Learned estimates of DFT results (not simulated directly).

We ran ML-r²SCAN on Pd5Zn2Ir (I4/mmm, No. 139) and found that its enthalpy of formation is -0.2 eV/atom.

When Mg2SnGeN4 (Pmmn, No. 59) is calculated with ML-r²SCAN, the enthalpy of formation is -0.5 eV/atom.

We ran ML-r²SCAN on Ca3Ag4ZnP4S12 (P2_1, No. 4) and found that its enthalpy of formation is -0.9 eV/atom.

We ran ML-r²SCAN on CuAu2Zn4 (R-3m, No. 166) and found that its enthalpy of formation is -0.1 eV/atom.